# Neural-network predictions for real and hypothetical materials (not first-principles results)

Task: estimate the ML-r2SCAN+rVV10 result for K2NiS2 (space group Ibam, #72) (remark: without LO-TO splitting).
Answer: highest Γ-point phonon frequency 329 1/cm